formula	functional	remark	result
amorphous As21Ge22Sn8S49	ML-HSE06	a learned potential made the glass	estimated gap without tail states 2.2 eV
amorphous Ge17Ga19Te41Se23	ML-r²SCAN+D3	a learned potential made the glass	estimated gap without tail states 1.2 eV
melt-quenched amorphous Si0.52Mg0.48OxNy (N/(N+O) = 0.05)	ML-HSE06	a learned potential made the glass	estimated electronic band gap taking tail states into account 4.8 eV
amorphous Te94Sc6 oxynitride with 12% N	ML-HSE06	a learned potential made the glass	estimated electronic band gap taking tail states into account 3.1 eV
melt-quenched amorphous Se28Te28Ge16Ga16As12	ML-r²SCAN+D3	a learned potential made the glass	estimated gap without tail states 1.3 eV
melt-quenched amorphous Si0.84Y0.16OxNy (N/(N+O) = 0.14)	ML-HSE06	a learned potential made the glass	estimated electronic band gap taking tail states into account 4.9 eV
melt-quenched amorphous SiO2-TiO2-MgO (38 mol% TiO2 and 9 mol% MgO, balance SiO2)	ML-r2SCAN	a learned potential made the glass	estimated electronic band gap taking tail states into account 3.1 eV
amorphous Ti51Si45La4 oxide	ML-r2SCAN	a learned potential made the glass	estimated electronic band gap taking tail states into account 3.1 eV
melt-quenched amorphous Al2O3-SiO2-MgO (29.9 mol% Al2O3 and 20.8 mol% MgO, balance SiO2)	ML-HSE06	a learned potential made the glass	estimated electronic band gap taking tail states into account 5.4 eV
amorphous Si41Mg37Ta22 oxide	ML-HSE06	a learned potential made the glass	estimated electronic band gap taking tail states into account 5.2 eV
melt-quenched amorphous MgO-Sc2O3-Ta2O5 (22.7 mol% Sc2O3 and 19.1 mol% Ta2O5, balance MgO)	ML-HSE06	a learned potential made the glass	estimated electronic band gap taking tail states into account 5.0 eV
amorphous Mg55Al23As22 oxide	ML-HSE06	a learned potential made the glass	estimated electronic band gap taking tail states into account 4.6 eV
melt-quenched amorphous Ga0.5Al0.5OxNy (N/(N+O) = 0.37)	ML-r2SCAN	a learned potential made the glass	estimated electronic band gap taking tail states into account 2.6 eV
melt-quenched amorphous S36Si27Te21Ge16	ML-HSE06	a learned potential made the glass	estimated gap without tail states 2.2 eV
melt-quenched amorphous Si0.61Al0.29La0.1OxNy (N/(N+O) = 0.24)	ML-HSE06	a learned potential made the glass	estimated electronic band gap taking tail states into account 4.6 eV
melt-quenched amorphous Si0.8Ti0.2OxNy (N/(N+O) = 0.14)	ML-r2SCAN	a learned potential made the glass	estimated electronic band gap taking tail states into account 2.4 eV
melt-quenched amorphous Si0.62Mg0.26Sr0.12OxNy (N/(N+O) = 0.36)	ML-HSE06	a learned potential made the glass	estimated electronic band gap taking tail states into account 4.3 eV
melt-quenched amorphous La0.44Si0.44Al0.12OxNy (N/(N+O) = 0.08)	ML-r2SCAN	a learned potential made the glass	estimated electronic band gap taking tail states into account 3.9 eV
melt-quenched amorphous Ta0.48Al0.29Y0.23OxNy (N/(N+O) = 0.4)	ML-HSE06	a learned potential made the glass	estimated electronic band gap taking tail states into account 3.5 eV
amorphous La43Si43Ta14 oxide	ML-r2SCAN	a learned potential made the glass	estimated electronic band gap taking tail states into account 4.3 eV
melt-quenched amorphous S66As28Ga6	ML-r²SCAN+D3	a learned potential made the glass	estimated gap without tail states 1.9 eV
amorphous Si76Al23Ti1 oxynitride with 18% N	ML-HSE06	a learned potential made the glass	estimated electronic band gap taking tail states into account 4.5 eV
melt-quenched amorphous As47Se35Al18	ML-r²SCAN+D3	a learned potential made the glass	estimated gap without tail states 1.7 eV
melt-quenched amorphous Y2O3-La2O3-SiO2 (16.8 mol% La2O3 and 13.1 mol% SiO2, balance Y2O3)	ML-r2SCAN	a learned potential made the glass	estimated electronic band gap taking tail states into account 4.0 eV